ML-r2SCAN meta-GGA predicts that the (1 0 0) orthorhombic Ca(HF2)F surface [Cmce] has an E_vac − E_VBM of 9.11 eV. ML-r2SCAN+rVV10 gives the (1 1 1) orthorhombic SbOCl2 surface [Fddd] an E_vac − E_VBM of 6.95 eV. ML-r2SCAN meta-GGA predicts that the (2 1 1) orthorhombic KTlHg2Te4 surface [I222] has an E_vac − E_VBM of 5.32 eV. ML-r2SCAN+rVV10 predicts that the (1 1 0) orthorhombic Li2SrI4 surface [Cmmm] has an E_vac − E_VBM of 6.47 eV. ML-r2SCAN meta-GGA gives the (011) surface of BaNaZrSbO6 [P-1] an E_vac − E_VBM of 4.99 eV. ML-r2SCAN meta-GGA gives the (0 0 1) tetragonal RbK2VO4 surface [I-42m] an E_vac − E_VBM of 4.26 eV. ML-r2SCAN meta-GGA gives the (0001) surface of LiMg2AlTe4 [P3121] an E_vac − E_VBM of 5.41 eV. ML-r2SCAN meta-GGA gives the (001) surface of Ca2GeO4 [Pbca] an E_vac − E_VBM of 4.79 eV. ML-r2SCAN+rVV10 gives the (0001) surface of GeSbTe3 [R-3] an E_vac − E_VBM of 4.96 eV. ML-r2SCAN meta-GGA gives the (1 1 0) monoclinic Li3CaZnPN4 surface [P2_1/m] an E_vac − E_VBM of 3.05 eV. ML-r2SCAN meta-GGA gives the (1 0 1) tetragonal BaCdSbF surface [P4/nmm] an E_vac − E_VBM of 3.41 eV. ML-r2SCAN meta-GGA gives the (1 0 -1) monoclinic strontium pyroarsenate surface [C2/c] an E_vac − E_VBM of 7.13 eV. ML-r2SCAN+rVV10 gives the (0 1 0) triclinic Cs4Au2VPTe8 surface [P-1] an E_vac − E_VBM of 3.90 eV. ML-r2SCAN meta-GGA predicts that the (1 0 0) monoclinic GaAg2S2 surface [P2_1/c] has an E_vac − E_VBM of 5.43 eV. ML-r2SCAN+rVV10 gives the (1 0 0) orthorhombic TlCuSe4 surface [Pna2_1] an E_vac − E_VBM of 4.69 eV. ML-r2SCAN+rVV10 gives the (3 1 1) orthorhombic Y2TeSe2 surface [Fddd] an E_vac − E_VBM of 5.35 eV. ML-r2SCAN+rVV10 predicts that the (0 1 0) orthorhombic La8In3Ag4BiSe20 surface [Cmc2_1] has an E_vac − E_VBM of 5.57 eV. ML-r2SCAN+rVV10 predicts that the (110) surface of Cu2BeSiO4 [I-42m] has an E_vac − E_VBM of 5.11 eV. ML-r2SCAN+U gives the (0 1 0) orthorhombic gallium vanadate surface [Cmcm] an E_vac − E_VBM of 8.83 eV. ML-r2SCAN meta-GGA gives the (1 0 0) monoclinic Ca5SnV12O36 surface [C2/m] an E_vac − E_VBM of 6.13 eV. ML-r2SCAN meta-GGA predicts that the (0001) hexagonal TmNb3TcS8 surface [P6_3/mmc] (remark: 4f levels left out) has an E_vac − E_VBM of 3.03 eV. ML-r2SCAN meta-GGA gives the (111) surface of AgIn2GaF6 [Fm-3m] an E_vac − E_VBM of 5.69 eV. ML-r2SCAN meta-GGA gives the (1 2 0) triclinic Na4MoO5 surface [P-1] an E_vac − E_VBM of 4.46 eV. ML-r2SCAN meta-GGA gives the (0 0 1) monoclinic strontium magnesium tungstate surface [P2_1/c] an E_vac − E_VBM of 4.75 eV.